Machine-learning estimates, not calculations

{"compound": "Y2BiO2(001) (I4/mmm)/NbAu2(11-20) (P6/mmm) junction", "method": "ML-r2SCAN+rVV10", "ideal work of separation [J m⁻²]": 3.1}
{"compound": "Ta2N(0001) (P-31m)/Al4CO4(110) (Cmc21) junction", "method": "ML-r2SCAN+rVV10", "remark": "this method failed a lab check: work of separation", "ideal work of separation [J m⁻²]": 1.9}